# Surrogate-model predictions for known or invented materials (not simulated directly)

Q: What does ML-r2SCAN meta-GGA give for GaIn4P5 (Imm2)?
A: The maximum shear piezoelectric coefficient d is 0.83 pC/N.

Q: What does ML-r2SCAN+U and HSE06 give for CuNiAs2O7 (C2)?
A: The maximum shear piezoelectric coefficient d is 27.1 pC/N.

Task: estimate the ML-r2SCAN+rVV10 and r2SCAN result for NiLa2S4 (I-42d).
Answer: maximum shear piezoelectric coefficient d 19.7 pC/N

Q: What does ML-r2SCAN meta-GGA give for HfSi4As5OsRh (F-43m)?
A: The maximum shear piezoelectric coefficient d is 2.96 pC/N.

Q: What does ML-r2SCAN+U and HSE06 give for Cr3B7O13Cl (F-43c)?
A: The maximum shear piezoelectric coefficient d is 8.6 pC/N.

Task: estimate the ML-r2SCAN meta-GGA result for SrHfSi3O9 (P-6c2).
Answer: maximum shear piezoelectric coefficient d 1.77 pC/N

Q: What does ML-r2SCAN meta-GGA give for ZnHfN2 (P3m1)?
A: The maximum shear piezoelectric coefficient d is 24.3 pC/N.

Q: What does ML-r2SCAN and PBEsol+U give for Ru4MnSi2S7 (C2)?
A: The maximum shear piezoelectric coefficient d is 4.6 pC/N.

Task: estimate the ML-r2SCAN+rVV10 and r2SCAN result for Sr2ZnSb2 (Cmc2_1).
Answer: maximum shear piezoelectric coefficient d 77 pC/N

Task: estimate the ML-r2SCAN+U and HSE06 result for CoAlO3 (Pna2_1).
Answer: maximum shear piezoelectric coefficient d 2.79 pC/N

Q: What does ML-r2SCAN+U and HSE06 give for LiVHP3O10 (Pca2_1)?
A: The maximum shear piezoelectric coefficient d is 4.9 pC/N.

Q: What does ML-r2SCAN meta-GGA give for La2Ag2O2SeS (P4mm)?
A: The maximum shear piezoelectric coefficient d is 5.2 pC/N.